Estimated by a model fitted to DFT

At the ML-predicted HSE06 level, a complex of a substitutional Sc impurity at the Ga site and the C interstitial in gallium arsenide (remark: shallow levels aren't counted) shows a transition level above valence band (+2/+1) of 0.02 eV.

At the ML-predicted HSE06 level, a complex of a substitutional Re impurity at the Sc site and a substitutional Si impurity at the Sc site in cubic scandium oxide (space group Ia-3) (remark: shallow levels aren't counted) shows a transition level above valence band (+4/+3) of 1.32 eV.